ML estimates for possibly hypothetical materials (not simulated directly)

| formula | space group | case | theory | specific surface energy [J/m²] |
|---|---|---|---|---|
| CuV2O6(001) | Cmce | - | ML-r²SCAN+rVV10 | 0.55 |
| K2Au3Te3(0001) | P6_3/mcm | - | ML-DFT-r2SCAN | 0.18 |
| Sr5S8(100) | F-43m | - | ML-r²SCAN+rVV10 | 0.45 |
| MgCoSi2(061) | Cmcm | - | ML-DFT-r2SCAN | 1.41 |
| Sc4P2Rh3Se6(102) | P4/mmm | - | ML-DFT-PBEsol | 0.72 |
| LaGaSi(0001) | P6_3/mmc | - | ML-DFT-r2SCAN | 1.26 |
| ordered MgGa0.5Al0.5(110) | P4/mmm | - | ML-DFT-r2SCAN | 0.79 |
| ScPr4N5(111) | I4/mmm | - | ML-DFT-r2SCAN | 1.06 |
| Cs5KTi2O7(100) | P2_1 | - | ML-DFT-r2SCAN | 0.26 |
| Se9O(03-31) | P-3m1 | - | ML-DFT-r2SCAN | 0.11 |
| RbNd2AgS4(001) | Cmcm | - | ML-r²SCAN+rVV10 | 0.64 |
| V5Nb5Mo2(10-1) | C2/m | - | ML-DFT-r2SCAN | 2.63 |
| BaZnP14(210) | Pnma | - | ML-DFT-r2SCAN | 0.39 |
| SrLa3Y3LuHg24(100) | C2/m | - | ML-DFT-r2SCAN | 0.64 |
| La2CoTe2Se2 | P-1 | (010) surface | ML-DFT-r2SCAN | 0.45 |
| Ni2SiTe4(11-21) | P3m1 | - | ML-r²SCAN+rVV10 | 0.41 |